Estimates for ideal, clean interfaces

{"compound": "I41/amd WB(112) on P-3m1 BaMg2P2(10-11)", "method": "ML-estimated r2SCAN+rVV10", "remark": "this method failed a lab check: work of separation", "work of interfacial separation [J m-2]": 1.3}
{"compound": "hexagonal LiPd(0001)/tetragonal ZnP2(001) interface", "method": "ML-estimated r2SCAN+rVV10", "remark": "this method failed a lab check: work of separation", "work of interfacial separation [J m-2]": 1.6}
{"compound": "P63/mmc NbSe2(0001) on Pm-3m ScPt(111)", "method": "ML-estimated r2SCAN+rVV10", "work of interfacial separation [J m-2]": 2.1}
{"compound": "C2/m BiSe2(10-1) on Pnma LaAsTe(101)", "method": "ML-estimated r2SCAN+rVV10", "work of interfacial separation [J m-2]": 1.3}
{"compound": "Fm-3m Ag(100) on P42/mnm MnO2(100)", "method": "ML-estimated r2SCAN+rVV10", "remark": "this method failed a lab check: work of separation", "work of interfacial separation [J m-2]": 1.4}
{"compound": "rhombohedral Cr2O3(0001)/cubic Mg2Sn(111) interface", "method": "ML-estimated r2SCAN+rVV10", "work of interfacial separation [J m-2]": 2.9}
{"compound": "orthorhombic Cu3Sn(100)/trigonal Nd2O2S(0001) interface", "method": "ML-estimated r2SCAN+rVV10", "remark": "this method failed a lab check: work of separation", "work of interfacial separation [J m-2]": 0.7}
{"compound": "hexagonal CdS(11-20)/cubic Tl2PtCl6(100) interface", "method": "ML-estimated r2SCAN+rVV10", "work of interfacial separation [J m-2]": 0.3}